Properties predicted by machine learning for known or invented materials (not simulated directly):

ML-r2SCAN+rVV10 run on rhombohedral TaHTe₂ (R3m) finished: distance to the next conduction band = 0.75 eV